Formula	Space group	Case	Functional	Ionization energy [eV]
Tl2PdSnF8	P-1	(110) surface, from the bulk band edges	ML-DFT (r2SCAN)	6.33
Cs3GdBr6	C2/c	(100) surface, from the bulk band edges	ML-r2SCAN+U+rVV10	6.01
KPb2IO6	P2_1/c	(010)-oriented surface, from the bulk band edges	ML-hybrid DFT (HSE06)	6.44
RhTaO4	C2/m	(010) surface, from the bulk band edges	ML-DFT (r2SCAN)	5.71
ZnWSiN4	R3	(01-12)-oriented surface, from the bulk band edges	ML-DFT (r2SCAN)	6.11
C7H8InSN2O	P-1	(01-1)-oriented surface, from the bulk band edges	ML-r2SCAN+rVV10	5.63
Rb3GaF6	P-1	(110)-oriented surface, from the bulk band edges	ML-DFT (r2SCAN)	6.96
CsNa2Hg2F7	I4/mmm	(102)-oriented surface, from the bulk band edges	ML-DFT (r2SCAN)	6.06
RbNbSe2	R3m	(01-12)-oriented surface, from the bulk band edges	ML-DFT (r2SCAN)	2.91
yttrium oxytungstate	P2_12_12_1	(120)-oriented surface, from the bulk band edges	ML-hybrid DFT (HSE06)	7.97
CaScCF	R-3m	(0001)-oriented surface, from the bulk band edges	ML-hybrid DFT (HSE06)	3.40
CrTiO4	I4_1/amd	(102)-oriented surface, from the bulk band edges	ML-r2SCAN+U	6.74